{"formula": "Li7H5O", "sg": "Cmcm", "case": "O vacancy", "xc": "ML-DD-RSH-CAM", "remark": "further charges may be stable", "(0/1-) acceptor level above the valence band [eV]": 6.17}